At the ML-r2SCAN level, ScGaHfO5 in Pnma (at 300 K) shows an isotopically pure lattice thermal conductivity of 6.1 W/m-K.